Surrogate-model predictions

## 4H-SiC (P63mc, #186), Nb_Si-Mg_Si
ML-predicted HSE06 results
association energy for Mg_Si^{2-} + Nb_Si^{0} ⇌ (Mg_Si-Nb_Si)^{2-} (energy released on pairing): 0.39 eV

## monoclinic HfO2 (P21/c), vacancy of Hf next to interstitial Na
ML-predicted HSE06 results
association energy for Vac_Hf^{4-} + Na_i^{1+} ⇌ (Vac_Hf-Na_i)^{3-} (energy released on pairing): 3.46 eV

## alpha-Al2O3, Cu_i-W_Al
ML-estimated HSE06 results
association energy for W_Al^{2+} + Cu_i^{2+} ⇌ (W_Al-Cu_i)^{4+} (energy released on pairing): -1.08 eV